Note: every value here is a machine-learned estimate of the named method's result; none was calculated or measured. Some random noise has been added.

With estimated HSE06, the binding energy (positive if they attract) (between neutral defects) for a barium substitutional on silicon next to an indium substitutional on silicon in zinc-blende SiGe (alloy with ordered site occupancy) is 0.6 eV.
For reference, the estimated HSE06 pairing energy for neutral pair from neutral constituents (energy cost of separating the pair) for a Bᵢ-N_Ge pair in zinc blende SiGe (F-43m, an ordered alloy) is 3.99 eV.
Method: estimated HSE06; property: complex binding energy (neutral pair from neutral constituents, positive = bound); structure: the complex formed by a substitutional Nb atom and a substitutional Y atom in Si-I; value: about 4.1 eV.
[estimated HSE06] The complex binding energy (isolated defects minus complex) for neutral defects for Bi on Si's site next to Ga on Si's site in zinc-blende SiGe (F-43m, an ordered alloy) is 1.1 eV.
The value we adopt for the estimated HSE06 binding energy of the added interstitial of interstitial Ta held at a vacancy whose nearest neighbours include three Be in diamond-cubic Ge (Fd-3m) (remark: all defects neutral) is about 2.4 eV.
According to estimated HSE06, the binding energy Eb for neutral pair from neutral constituents (positive = bound) for the Zn_Si–V_Ge pair in zinc blende Si₀.₅Ge₀.₅ (ordered alloy) equals 1.3 eV.
In this work, the interstitial trapping energy for an extra Cl atom between lattice sites held at the B3V complex in elemental silicon (Si) (remark: all defects neutral) at the estimated HSE06 level is 5.3 eV.
Estimated HSE06 puts the neutral-interstitial binding energy for the complex formed when an extra S atom between lattice sites joins a monovacancy with four Mg substituted in its first shell in diamond cubic Si (Fd-3m) at 4.77 eV.
Evaluating the interstitial trapping energy (energy before capture minus energy after, neutral charge states throughout) for the complex formed when an extra Ru atom between lattice sites joins a vacant site bordered by three Se in substitutional positions in diamond cubic Si (Fd-3m) with estimated HSE06 gives 1.1 eV.
Evaluating the interstitial trapping energy (energy before capture minus energy after, neutral charge states throughout) for an extra Ru atom between lattice sites bound to a single SbV defect in diamond-cubic Ge with estimated HSE06 gives 3.41 eV.
The table lists the estimated HSE06 sequential binding energy (energy with which the preformed neutral cluster holds one further neutral interstitial) for the Cr interstitial bound to a monovacancy with one Be substituted in its first shell in diamond cubic Si (Fd-3m) as about 2.7 eV.
